Surrogate-model predictions

## HfO2 (Pca21), N migration by the vacancy mechanism, polar orthorhombic, on O's site, paired with a vacancy of O, charge +1
ML-predicted r2SCAN meta-GGA results
migration barrier: 1.24 eV

## θ-alumina (C2/m), vacancy-mediated Mn diffusion on the Al sublattice, 1+ charge state
surrogate r2SCAN meta-GGA results
migration barrier: 2.87 eV

## 4H-silicon carbide (P63mc), F atom occupying a C lattice site complexed with an Au atom occupying a C lattice site
ML-predicted HSE06 hybrid DFT results
pairing energy (Au_C⁰ + F_C⁺¹ ⇌ (Au_C-F_C)⁺¹, positive if bound): 2.08 eV